Machine-learning estimates, not calculations

When the potassium-aluminum pair (K_i–Al_Hf) in monoclinic hafnium dioxide is calculated with ML-predicted HSE06 hybrid DFT, the binding energy Eb (> 0 is attractive) for EF at the CBM is 0.75 eV.